Estimated by a model fitted to DFT

Within ML-HSE06, fluorine on the oxygen site paired with a Cl_i interstitial in anatase TiO2 (I41/amd) (remark: shallow levels aren't counted) is found to have a E(+1/0) − E_VBM of 3.08 eV.
Within ML-HSE06, a single Ag atom replacing Sn with In occupying one Sn site as its nearest neighbour in tetragonal rutile SnO2 (remark: shallow levels aren't counted) is found to have a transition level above valence band (-2/-3) of 1.98 eV.
Within surrogate HSE06, the Al_Hf-Cl_i complex in HfSiO4 (I41/amd) (remark: shallow levels aren't counted) is found to have a +2/+1 level, VBM-referenced of 0.39 eV.
As on Ge's site next to interstitial vanadium (V, which isn't a vacancy) in diamond-cubic Ge (Fd-3m) was studied in ML-HSE06 (remark: shallow levels aren't counted), where its (2+/1+) defect level above the top of the valence band equals 0.3 eV.
Within ML-predicted HSE06, a single Cu atom replacing Al as a nearest neighbour of Ga at a site normally held by Al in θ-Al2O3 (remark: shallow levels aren't counted) is found to have a (0/-1) level measured from the valence band maximum of 1.56 eV.
Re occupying one Mg site directly beside the Be-on-Mg substitution in rock-salt MgO was studied in surrogate HSE06 (remark: shallow levels aren't counted), where its thermodynamic +2/+1 level above the valence band equals 3.5 eV.
Se at an O site paired with a Si_Hf substitution in HfZrO4 (Pc) (an ordered alloy) was studied in estimated HSE06 (remark: shallow levels aren't counted), where its position of the +2/0 level above the VBM equals 2 eV.
Within ML-estimated HSE06, the 1NN complex of Na at an interstitial site with a single Sb atom replacing B in BN (F-43m) (remark: shallow levels aren't counted) is found to have a transition level for +3/+2 relative to the VBM of 2.78 eV.
Within ML-predicted HSE06, substitutional F on the N site immediately neighbouring the Cl_O substitutional defect in Si2N2O (Cmc21) (remark: shallow levels aren't counted) is found to have a transition level above valence band (-1/-3) of 5.95 eV.
Substitutional N on the Si site immediately neighbouring one Se atom in place of a host Ge atom in SiGe, ordered as zinc blende (the real alloy is random) was studied in ML-HSE06 (remark: shallow levels aren't counted), where its +1/0 ionization level above the VBM equals 1 eV.
Ti occupying one C site paired with the Pt-on-C substitution at nearest-neighbour distance in zinc-blende SiC was studied in ML-estimated HSE06 (remark: shallow levels aren't counted), where its thermodynamic +2/+1 level above the valence band equals 0.93 eV.
One Ta atom in place of a host Hf atom directly beside one Mn atom in an interstitial position in monoclinic HfO2 was studied in surrogate HSE06 (remark: shallow levels aren't counted), where its (0/-1) level measured from the valence band maximum equals 4.76 eV.
Within estimated HSE06, an interstitial Si atom adjacent to an interstitial Cr atom in silicon (remark: shallow levels aren't counted) is found to have a transition level above valence band (+2/+1) of 0.07 eV.
A nearest-neighbor pair of interstitial hydrogen and chlorine replacing a carbon atom in C (Fd-3m) was studied in estimated HSE06 (remark: shallow levels aren't counted), where its thermodynamic charge transition level (+2/+1) from the valence band equals 2.11 eV.
Within ML-estimated HSE06, W on Be's site next to interstitial Co in wurtzite BeO (P63mc) (remark: shallow levels aren't counted) is found to have a thermodynamic charge transition level (+5/+4) from the valence band of 1.36 eV.
Within ML-estimated HSE06, the Na_Zr-Fe_i complex in monoclinic ZrO2 (remark: shallow levels aren't counted) is found to have a E(+2/0) − E_VBM of 0.88 eV.
Within ML-estimated HSE06, the nearest-neighbour pair of a single K atom replacing In and Ti occupying one In site in bixbyite In2O3 (Ia-3) (remark: shallow levels aren't counted) is found to have a +1/0 level, VBM-referenced of 0.64 eV.
Ba on Si's site next to Ga on Si's site in alpha-quartz SiO2 (P3221) was studied in ML-predicted HSE06 (remark: shallow levels aren't counted), where its location of ε(-1/-2) above the valence band edge equals 3.69 eV.
Al on Ga's site next to interstitial vanadium (V, which isn't a vacancy) in InGaZnO4 (P2/m) (an ordered alloy) was studied in estimated HSE (remark: shallow levels aren't counted), where its (2+/3+) thermodynamic transition level above the valence band edge equals 1.78 eV.
Sb on Ga's site next to Zn on Ga's site in β-Ga2O3 was studied in ML-HSE06 (remark: shallow levels aren't counted), where its energy of the +2/+1 transition above the valence band top equals 0.29 eV.
Within ML-predicted HSE06, the Sr_Al-Zn_Al complex in wurtzite AlN (remark: shallow levels aren't counted) is found to have a thermodynamic charge transition level (0/-1) from the valence band of 1.14 eV.
Magnesium substituting for silicon next to substitutional phosphorus on the nitrogen sublattice in β-Si3N4 was studied in ML-HSE06 (remark: shallow levels aren't counted), where its transition level for +3/+2 relative to the VBM equals 0.94 eV.
The As_La-Mo_La pair in hexagonal La2O3 (P-3m1) was studied in ML-HSE06 (remark: shallow levels aren't counted), where its +2/+1 thermodynamic level (from VBM) equals 2.52 eV.